| Crystal | Symmetry | Functional | Remark | Result |
|---|---|---|---|---|
| amorphous Hf0.32La0.28Al0.28Si0.12O1.72 | - | ML-r2SCAN+rVV10 | a learned potential made the glass | energy of formation ΔE_f -3.54 eV/atom |
| AlAs0.125Sb0.875/InP on InAs(001) | - | ML-HSE06 with spin–orbit coupling | this method failed a lab check | conduction-band edge of InP above that of AlAs0.125Sb0.875 -0.90 eV |
| AmCdSnSbO7 | Imma, no. 74 | ML-HSE06 | - | estimated VBM–CBM gap 2.17 eV |
| Mg2GeO4 | P321, no. 150 | ML-r2SCAN, quasi-harmonic to first order | - | r²SCAN orientation-averaged coefficient of linear thermal expansion at 300 K 7.5 ppm/K |